Estimated by a model fitted to DFT

- tetragonal Hf3Si2 (100) on a B1 CdO (100) substrate: ML-estimated r²SCAN+rVV10 (remark: this method failed a lab check: work of separation) separation work 3.15 J/m2
- orthorhombic NiSi (111) on a cubic ZnTe (100) substrate: ML-estimated r²SCAN+rVV10 (remark: this method failed a lab check: work of separation) separation work 1.36 J/m2
- P63/mcm Sc5Ge3(0001) on P4/mmm MnGa(001): ML-estimated r²SCAN+rVV10 separation work 2.84 J/m2
- trigonal HfS2 (0001) on a stannite-type Cu2CdGeTe4 (001) substrate: ML-estimated r²SCAN+rVV10 separation work 0.33 J/m2
- monoclinic HfTe3 (001) on a cubic YSb (100) substrate: ML-estimated r²SCAN+rVV10 separation work 0.52 J/m2
- hexagonal LaCu2 (10-11) on a rhombohedral RbTbSe2 (0001) substrate: ML-estimated r²SCAN+rVV10 (remark: this method failed a lab check: work of separation) separation work 0.42 J/m2
- P21/m TaSe3(10-1) on Pm-3m LaPb3(111): ML-estimated r²SCAN+rVV10 separation work 0.51 J/m2
- rhombohedral TlBiTe2 (0001) on a rhombohedral ZnTiO3 (0001) substrate: ML-estimated r²SCAN+rVV10 separation work 0.37 J/m2